{"compound": "triclinic Ca2La3Ta4Fe2N13", "space_group": "P-1", "method": "ML-HSE06", "predicted lowest direct bandgap [eV]": 1.4}
{"compound": "orthorhombic FrK2LiCl4", "space_group": "Cmcm", "method": "ML-r2SCAN+rVV10", "predicted lowest direct bandgap [eV]": 5.5}
{"compound": "triclinic Nd2Cu(SO4)2(SeO3)2", "space_group": "P-1", "method": "ML-r2SCAN+U", "remark": "4f levels left out", "predicted lowest direct bandgap [eV]": 2.6}
{"compound": "orthorhombic SrMnF4", "space_group": "Cmmm", "method": "ML-HSE06", "predicted lowest direct bandgap [eV]": 4.9}
{"compound": "CuMgV2O6", "space_group": "Amm2", "method": "ML-r²SCAN", "predicted lowest direct bandgap [eV]": 0.7}
{"compound": "CsScMnTe3", "space_group": "Cmcm", "method": "ML-HSE06", "predicted lowest direct bandgap [eV]": 1.9}
{"compound": "Cu2Mg10Zn13S24", "space_group": "Pm", "method": "ML-r²SCAN", "predicted lowest direct bandgap [eV]": 1.9}
{"compound": "triclinic InVF8", "space_group": "P1", "method": "ML-r2SCAN+U+rVV10", "predicted lowest direct bandgap [eV]": 2.8}
{"compound": "Rb2K3CsBr6", "space_group": "C2/m", "method": "ML-HSE06", "predicted lowest direct bandgap [eV]": 5.6}
{"compound": "monoclinic Cu2BiMnO6", "space_group": "P2_1/m", "method": "ML-HSE06", "predicted lowest direct bandgap [eV]": 1.5}
{"compound": "monoclinic N6H6O2Te", "space_group": "P2_1/c", "method": "ML-HSE06", "predicted lowest direct bandgap [eV]": 4.0}
{"compound": "rhombohedral HgSrS2", "space_group": "R3m", "method": "ML-r2SCAN+rVV10", "predicted lowest direct bandgap [eV]": 1.3}
{"compound": "monoclinic Cu7Ta2Nb3SrO18", "space_group": "C2/m", "method": "ML-r²SCAN", "predicted lowest direct bandgap [eV]": 1.0}
{"compound": "orthorhombic Nb2CrNi2WO11", "space_group": "Amm2", "method": "ML-r2SCAN+U", "predicted lowest direct bandgap [eV]": 0.9}
{"compound": "Ba2SrAl2N4", "space_group": "C2/c", "method": "ML-HSE06", "predicted lowest direct bandgap [eV]": 2.6}
{"compound": "trigonal KCaI2Br", "space_group": "P-3m1", "method": "ML-HSE06", "predicted lowest direct bandgap [eV]": 5.1}
{"compound": "triclinic Ga2Ge2O7", "space_group": "P-1", "method": "ML-GW (G0W0@r2SCAN)", "predicted lowest direct bandgap [eV]": 5.2}
{"compound": "orthorhombic Cs2CuGeSb4", "space_group": "Fddd", "method": "ML-HSE06", "predicted lowest direct bandgap [eV]": 0.7}
{"compound": "CdZn3S4", "space_group": "P3m1", "method": "ML-HSEsol", "predicted lowest direct bandgap [eV]": 2.7}
{"compound": "triclinic C8H24F6N7NiP", "space_group": "P-1", "method": "ML-HSE06", "predicted lowest direct bandgap [eV]": 4.4}
{"compound": "monoclinic C6H3FeNb2Se5", "space_group": "C2/c", "method": "ML-HSE06", "predicted lowest direct bandgap [eV]": 0.9}
{"compound": "hexagonal K3YSi2O7", "space_group": "P6_3/mcm", "method": "ML-r²SCAN", "predicted lowest direct bandgap [eV]": 4.2}
{"compound": "rhombohedral Mn2CrNbO6", "space_group": "R32", "method": "ML-r2SCAN+U", "predicted lowest direct bandgap [eV]": 2.2}
{"compound": "monoclinic SrGa4P2Se10O2", "space_group": "P2_1/c", "method": "ML-r2SCAN+rVV10", "predicted lowest direct bandgap [eV]": 2.2}
{"compound": "Pb2AcNpSe6", "space_group": "R3", "method": "ML-r2SCAN+rVV10", "predicted lowest direct bandgap [eV]": 0.6}
{"compound": "orthorhombic CsBiCl4", "space_group": "Cmc2_1", "method": "ML-HSE06", "predicted lowest direct bandgap [eV]": 3.8}
{"compound": "monoclinic MnSr3O5", "space_group": "P2_1/c", "method": "ML-r²SCAN", "predicted lowest direct bandgap [eV]": 1.8}
{"compound": "monoclinic Rb2Ge2Se5", "space_group": "C2/c", "method": "ML-r2SCAN+rVV10", "predicted lowest direct bandgap [eV]": 2.1}
{"compound": "cubic Ra6GeO8", "space_group": "F-43m", "method": "ML-r²SCAN", "predicted lowest direct bandgap [eV]": 1.8}
{"compound": "monoclinic NaMoAsS", "space_group": "Pm", "method": "ML-HSE06", "predicted lowest direct bandgap [eV]": 1.4}
{"compound": "rhombohedral ordered K0.25Na2.75AlF6", "space_group": "R3", "method": "ML-r2SCAN+U", "predicted lowest direct bandgap [eV]": 7.5}
{"compound": "ScTlGeCl2", "space_group": "R3", "method": "ML-HSE06", "predicted lowest direct bandgap [eV]": 1.3}